However they are worded, all statements below give machine-learned estimates of the named method's results, not calculations or measurements. Some random noise has been added.

ML-r2SCAN puts the work of separation for Co(0001) in contact with HfO2(001) (tetragonal zirconia structure) across an interface containing Cl at a coverage of 0.17 ML (remark: not checked against measurements) at 0.2 J/m2.
The ML-HSE06 functional places the neutral-state binding energy for an interstitial Al atom and an interstitial Hf atom on neighbouring sites in BN (F-43m) at 0.8 eV.
This section concerns a pair of adjacent defects in monoclinic ZrO2 comprising one Sc atom in an interstitial position and substitutional vanadium on the Zr site, whose defect-pair binding energy (all species neutral, positive for attraction) in ML-HSE06 is about 2.4 eV.
The bulk-to-interface segregation energy that ML-r2SCAN assigns to a single S interstitial at the boundary between Ge(110) and a film of Nb3Ge (A15) (remark: an idealized interface) is about -2.0 eV.
The short answer is that the ML-HSE06 binding energy (drop in energy from two distant neutral defects to one neutral pair) for S at a site normally held by Ge and H at an interstitial site in adjacent positions in the SiGe (F-43m) lattice is about 1.66 eV.
For an interstitial Mo atom attached to a vacant site bordered by one As in substitutional positions in Ge (Fd-3m), the interstitial trapping energy (energy before capture minus energy after, neutral charge states throughout) expected from ML-HSE06 is about 3.0 eV.
System: substitutional Mg sitting between the Lu (hcp) film and the SiGe(110) surface (remark: an idealized interface); functional: ML-r2SCAN; segregation energy (minimum dopant energy over interface sites minus its energy within the semiconductor): about -1.8 eV.
The predicted defect-pair binding energy (all species neutral, positive for attraction) for a single Se atom replacing Ge adjacent to Hf at a site normally held by Ge in SiGe, ordered as zinc blende (the real alloy is random), using ML-HSE06, is 0.65 eV.
With ML-HSE06, the defect-pair binding energy (all species neutral, positive for attraction) for a defect pair in silicon with substitutional Na on the Si site next to Y at a site normally held by Si is 3.00 eV.
Next is the Sr(111)/W2B(101) (CuAl2 structure) interface after the addition of 1.62 ML of B (remark: not checked against measurements), where ML-r2SCAN puts the relaxed work of separation (cost per unit area of detaching the film, with the impurity on the more favourable face) at 2.30 J/m².
For reference, the ML-HSE06 neutral-pair binding energy for Br at a site normally held by N directly beside one Ru atom in place of a host B atom in BN (P63/mmc) is about 5.3 eV.
What does ML-r2SCAN+rVV10 give for the relaxed separation work of the interface between Au(111) and MoN-ended MoN(11-20) (δ-MoN structure) containing 7.2 C atoms per square nanometre (remark: this method has passed no lab check, and failed one on pairs that react)? 1.9 J/m2.
When a defect pair in GaN with a single Co interstitial next to Sn on the Ga sublattice is treated with ML-HSE06, the pair binding energy (neutral charge states, negative if unbound) is 0.15 eV.
We report the ML-r2SCAN segregation energy (best interface site versus semiconductor bulk, negative values favour pile-up) for an interstitial Mn atom at the junction of amorphous Ga2O3 and Ge(001) (remark: an idealized interface; a learned potential made the glass) as about -1.3 eV.
With the ML-r2SCAN functional, the interfacial segregation energy (energy at the preferred interface site, taking the semiconductor interior as zero) for the Fe interstitial placed at the Pt-on-Si(110) interface (remark: an idealized interface) works out to -1.7 eV.
The ML-r2SCAN functional places the best-site segregation energy (interface minus semiconductor interior) for one Au atom in an interstitial position at the Ge(110) face beneath a layer of ZrSi2 (remark: an idealized interface) at about -2.7 eV.
For the relaxed work of separation (impurity left on the energetically preferred surface) for Be(0001)/B-ended NbB2(0001) (aluminium diboride structure) with Mg at a dose of 8.6e14 cm^-2 between film and substrate (remark: not checked against measurements), the ML-r2SCAN value is 1.8 J/m2.
